{"formula": "W3MoC2Se2S4", "sg": "P3m1, #156", "xc": "ML-r2SCAN+rVV10", "predicted bandgap [eV]": 0.45}
{"formula": "Nb6VSn6Hg(11-20) surface", "sg": "P6/mmm, #191", "xc": "ML-r²SCAN", "E_surf [J/m2]": 1.34}
{"formula": "Ti18C15N(111) surface", "sg": "C2/m, #12", "xc": "an ML model of the study of adsorption in HSE06 (starting from r2SCAN's structures)", "adsorption energy E_ads of H at the HSE06 level [eV]": -1.01}
{"formula": "YIr2Al5", "sg": "Immm", "case": "neutral Ir vacancy, Ir-rich", "xc": "ML-r²SCAN", "defect formation enthalpy ΔHf [eV]": 3.21}
{"formula": "Pt2SbTe2 homobilayer", "xc": "ML-r2SCAN+rVV10", "remark": "this method failed a lab check", "work of adhesion (Wad) [J/m2]": 0.559}
{"formula": "a-Y26.4B13.6O60", "xc": "ML-r2SCAN+rVV10", "remark": "a learned potential made the glass", "energy of formation ΔEf [eV per atom]": -3.49}
{"formula": "amorphous lanthanum-germanium-sulfur (19 at.% La, 12 at.% Ge and 69 at.% S)", "xc": "ML-r2SCAN+rVV10", "remark": "a learned potential made the glass", "gravimetric density [g/cm³]": 3.93}
{"formula": "nickel-zirconium-copper metallic glass (46 at.% Ni, 44 at.% Zr and 10 at.% Cu)", "xc": "ML-r²SCAN", "remark": "a learned potential made the glass", "energy of formation ΔEf [eV per atom]": -0.27}
{"formula": "half-Heusler HoPtSb", "xc": "ML-r²SCAN", "modulus of rigidity [GPa]": 55}
{"formula": "Ca2Si (001) (Pnma)/LaNi2 (100) (Fd-3m) interface", "xc": "ML-r2SCAN+rVV10", "remark": "this method failed a lab check", "ideal work of separation (W_sep) [J/m2]": 1.95}
{"formula": "CaIn2S4 (calcium indium sulfide)", "sg": "Fddd, #70", "case": "sulfur monovacancy", "xc": "ML-r2SCAN with HSE06 band edges", "remark": "further charges may be stable", "(0/-) acceptor level above the valence band [eV]": 2.91}
{"formula": "Ba5Hf2Th2S13", "sg": "R-3m, #166", "xc": "ML-r2SCAN+rVV10", "predicted bandgap [eV]": 1.90}
{"formula": "Cu2AlGaTe4(110) surface", "sg": "I-4, #82", "xc": "ML-r2SCAN+rVV10", "E_surf [J/m2]": 0.57}
{"formula": "Rh6AgFe5(010) surface", "sg": "Cmmm, #65", "xc": "ML-RPBE", "DFT-RPBE OH adsorption energy [eV]": 0.11}
{"formula": "a-Si19.4La15.9Sc3.5O47.7N13.5", "xc": "an ML model of a learned potential", "specific mass [g/cm³]": 4.53}
{"formula": "a-Ti24.6Sr8.2Ta2.8O64.4", "xc": "ML-r2SCAN+rVV10", "remark": "a learned potential made the glass", "gravimetric density [g/cm³]": 4.48}
{"formula": "SnS2 (0001) (P-3m1)/BeS (111)B (F-43m) interface, fit 2", "xc": "ML-r2SCAN+rVV10", "remark": "this method failed a lab check", "ideal work of separation (W_sep) [J/m2]": 0.40}
{"formula": "amorphous germanium-tellurium-sulfur (40 at.% Ge, 52 at.% Te and 8 at.% S)", "xc": "ML-r2SCAN+D3", "remark": "a learned potential made the glass", "predicted Eg excluding tail states [eV]": 0.98}
{"formula": "GdNbO4 (22-1) (C2/c) on top of RbTmO2 (10-14) (R-3m)", "xc": "ML-r2SCAN+rVV10 with HSE06 band edges", "remark": "4f levels left out", "valence band offset ΔEv (positive if lower in RbTmO2) [eV]": -0.78}
{"formula": "Hf solute in Ag at 400 K", "xc": "ML-r²SCAN", "free energy of solute segregation to grain boundaries [eV]": -0.13}
{"formula": "Gd3SbO7", "sg": "Cmcm, #63", "xc": "ML-r²SCAN", "high-frequency dielectric constant ε∞": 4.14}
{"formula": "Ca2ZnSi2O7", "sg": "P-421m, #113", "xc": "ML-r2SCAN+rVV10", "electron band mass [m₀]": 0.48}
{"formula": "PbBrF (001) (P4/nmm) on top of GaSb (110) (F-43m)", "xc": "ML-r2SCAN+rVV10 with HSE06 band edges", "valence band offset ΔEv (positive if lower in GaSb) [eV]": -2.98}
{"formula": "C6H8MnO4", "sg": "C2/c, #15", "xc": "ML-r2SCAN+rVV10", "heat of formation [eV per atom]": -0.61}
{"formula": "CeOs2P2", "sg": "P4/nmm, #129", "xc": "ML-r²SCAN", "predicted bandgap [eV]": 0.00}
{"formula": "AgAlTeO", "sg": "I212121", "case": "O vacancy", "xc": "ML-DD-RSH-CAM", "remark": "further charges may be stable", "(0/-) acceptor level above the valence band [eV]": 1.37}
{"formula": "ScAg/GaAs (110) Schottky contact", "xc": "ML-r²SCAN", "specific interface energy γi [J/m2]": -0.97}
{"formula": "LaSi on SiGe(110)", "xc": "ML-r2SCAN with HSE06 band edges", "remark": "this method failed a lab check", "Ec − EF at the interface [eV]": 0.68}
{"formula": "Li10MgGa2P2O16", "sg": "Pccm", "case": "neutral P vacancy, P-rich", "xc": "ML-r²SCAN", "defect formation enthalpy ΔHf [eV]": 12.70}
{"formula": "a-C:H (50 at.% H, density 2.308 g/cm³)", "xc": "ML-r2SCAN+rVV10", "remark": "a learned potential made the glass", "energy of formation ΔEf [eV per atom]": 0.20}
{"formula": "YAlS3O12", "sg": "C2/c, #15", "case": "chlorine incorporated on the oxygen sublattice, in the growth that favours it most", "xc": "ML-r2SCAN with HSE06 band edges", "remark": "further charges may be stable", "midgap formation energy [eV]": 2.37}
{"formula": "Zr5O3", "sg": "P21", "case": "(11-1) surface", "xc": "an ML model of the study of adsorption in HSE06 (starting from r2SCAN's structures)", "adsorption energy E_ads of H at the HSE06 level [eV]": -1.26}